Values estimated by a neural network for known or invented materials (not calculations).

Task: estimate the ML-r²SCAN result for Ga6Ge4O15 (P3).
Answer: bulk modulus B 106 GPa